NaInSe$_2$(10-14) grown on strontium titanate (110) by ML-r²SCAN+rVV10 with HSE06 band edges -> valence band offset (NaInSe$_2$ relative to SrTiO$_3$) 1.81 eV
(103) ScZrOs$_4$AlSi surface in P4/mmm by ML-r2SCAN -> specific surface energy 2.41 J m⁻²
(001) Tl$_2$Na$_2$ZrTe$_4$ surface in C2/m by an ML model of the study of adsorption in HSE06+D4 (starting from r²SCAN+rVV10's structures) -> HSE06+D4 adsorption energy of sulfur 0.25 eV
CoSbCl$_6$ in P1 by ML-r²SCAN+U+rVV10 -> ΔH$_f$ -0.89 eV atom⁻¹
Pm-3n Mo3Ge(100) on Fm-3m MgS(100) by ML-r²SCAN+rVV10 (remark: this method failed a lab check) -> work of separation per unit area 1.33 J m⁻²
(113) TaMo$_8$ surface in Fmmm by ML-r2SCAN -> work function 4.37 eV
AlMn/hafnium silicate, interfacial oxygen 2 nm⁻² by ML-r2SCAN (remark: a learned potential made the glass) -> unrelaxed W$_{ad}$ 1.42 J m⁻²
Al$_3$Ni$_2$Pd$_{12}$Pt in Fmmm by ML-r2SCAN -> estimated band gap E$_g$ 0.00 eV